1. a-(ZnO)₀.₆₅₉(Sc₂O₃)₀.₁₈₃(SnO₂)₀.₁₂₂(Ga₂O₃)₀.₀₃₇: ML-r²SCAN+rVV10 (remark: a learned potential made the glass) density (d) 5.16 g/cm3
2. a-Ge₂₄Si₃Te₆₄Se₉: ML-r²SCAN+rVV10 (remark: a learned potential made the glass) density (d) 5.18 g/cm3
3. Fe₅₉Co₃₃P₈ metallic glass: ML-DFT (r2SCAN) (remark: a learned potential made the glass) density (d) 7.80 g/cm3
4. amorphous Si75Mg19Al6 oxide: ML-r²SCAN+rVV10 (remark: a learned potential made the glass) density (d) 2.42 g/cm3
5. amorphous S19Ge16Sb3Te62: ML-r²SCAN+rVV10 (remark: a learned potential made the glass) density (d) 4.98 g/cm3
6. amorphous Co54Fe37Mg9: ML-DFT (r2SCAN) (remark: a learned potential made the glass) density (d) 7.57 g/cm3
7. a-(Nb₂O₅)₀.₇₇(HfO₂)₀.₂₃: ML-r²SCAN+rVV10 (remark: a learned potential made the glass) density (d) 4.66 g/cm3
8. amorphous Ta56Bi27Te17 oxide: ML-r²SCAN+rVV10 (remark: a learned potential made the glass) density (d) 7.55 g/cm3
9. a-Si₀.₈₇Hf₀.₁₃O₀.₃₆₄N₁.₀₉₁: ML-r²SCAN+rVV10 (remark: a learned potential made the glass) density (d) 3.91 g/cm3
10. a-(SiO₂)₀.₆₈(MgO)₀.₃₂: ML-r²SCAN+rVV10 (remark: a learned potential made the glass) density (d) 2.53 g/cm3
11. amorphous Ta68As17La15 oxide: ML-r²SCAN+rVV10 (remark: a learned potential made the glass) density (d) 6.89 g/cm3
12. a-Ge₆Se₁₇S₇₇: ML-r²SCAN+rVV10 (remark: a learned potential made the glass) density (d) 2.51 g/cm3
13. a-(Ga₂O₃)₀.₄₅₈(Bi₂O₃)₀.₂₃₇(MgO)₀.₃₀₅: ML-r²SCAN+rVV10 (remark: a learned potential made the glass) density (d) 6.12 g/cm3
14. a-(B₂O₃)₀.₆₀₃(Y₂O₃)₀.₁₂₁(MgO)₀.₁₅₅(TiO₂)₀.₁₂₁: ML-r²SCAN+rVV10 (remark: a learned potential made the glass) density (d) 2.88 g/cm3
15. amorphous Pb80Ca11P9 oxide: ML-r²SCAN+rVV10 (remark: a learned potential made the glass) density (d) 7.42 g/cm3
16. amorphous As25Al7Ge68: ML-r²SCAN+rVV10 (remark: a learned potential made the glass) density (d) 5.10 g/cm3
17. a-(Al₂O₃)₀.₄₅₇(Ta₂O₅)₀.₂₆₇(GeO₂)₀.₂₇₆: ML-r²SCAN+rVV10 (remark: a learned potential made the glass) density (d) 5.21 g/cm3
18. a-Ti₄₆Te₁₆Se₃₈: ML-r²SCAN+rVV10 (remark: a learned potential made the glass) density (d) 4.91 g/cm3
19. a-Ge₂₀Si₄₃As₂₃S₁₄: ML-r²SCAN+rVV10 (remark: a learned potential made the glass) density (d) 3.66 g/cm3
20. amorphous Ni55Zr45 oxide: ML-r²SCAN+rVV10 (remark: a learned potential made the glass) density (d) 5.65 g/cm3
21. a-Si₀.₅W₀.₅O₀.₈₅₉N₁.₀₉₄: ML-r²SCAN+rVV10 (remark: a learned potential made the glass) density (d) 6.07 g/cm3
22. amorphous Si95Y5 oxynitride with 6% N: ML-r²SCAN+rVV10 (remark: a learned potential made the glass) density (d) 2.42 g/cm3
23. amorphous Al71Si29 oxynitride with 33% N: ML-r²SCAN+rVV10 (remark: a learned potential made the glass) density (d) 3.02 g/cm3
24. a-(ZrO₂)₀.₅₁₁(TeO₂)₀.₃₁₁(Ta₂O₅)₀.₁₁₁(PbO)₀.₀₆₇: ML-r²SCAN+rVV10 (remark: a learned potential made the glass) density (d) 6.04 g/cm3
25. amorphous Ta53Y26Al21 oxide: ML-r²SCAN+rVV10 (remark: a learned potential made the glass) density (d) 6.61 g/cm3
26. W₈₄Nb₁₆ metallic glass: ML-DFT (r2SCAN) (remark: a learned potential made the glass) density (d) 16.23 g/cm3
27. a-Ti₂₅Ag₁₃Sb₃₀Te₃₂: ML-r²SCAN+rVV10 (remark: a learned potential made the glass) density (d) 6.25 g/cm3
28. amorphous Sb44Zn30In26 oxide: ML-r²SCAN+rVV10 (remark: a learned potential made the glass) density (d) 6.27 g/cm3
29. amorphous Co64Si13Sr18Ta5: ML-DFT (r2SCAN) (remark: a learned potential made the glass) density (d) 6.56 g/cm3
30. a-(MgO)₀.₆₆(HfO₂)₀.₃₀₉(La₂O₃)₀.₀₃₁: ML-r²SCAN+rVV10 (remark: a learned potential made the glass) density (d) 5.77 g/cm3
31. a-Hf₀.₈₆Y₀.₁₄O₁.₇₆₁N₀.₁₁₂: ML-r²SCAN+rVV10 (remark: a learned potential made the glass) density (d) 9.01 g/cm3
32. amorphous Si76B17Ca7 oxide: ML-r²SCAN+rVV10 (remark: a learned potential made the glass) density (d) 2.23 g/cm3